Compound  Symmetry  Functional  Plasma energy ħω_p [eV]
orthorhombic Mg8Au2In3  Cmmm  ML-DFT (r2SCAN)  5.20
monoclinic AlCo3Si  C2/m  ML-DFT (r2SCAN)  3.94
orthorhombic V12Sn3Bi  Pmmm  ML-DFT (r2SCAN)  1.46
tetragonal Tm3In3Si2Pd6Au6  P4mm  ML-DFT (r2SCAN)  4.60